| Compound | Space group | System | Functional | Median phonon group velocity (heat-carrying modes) [km s⁻¹] |
|---|---|---|---|---|
| orthorhombic As2SO7 | No. 31 | at 300 K | ML-r2SCAN+rVV10 | 2.06 |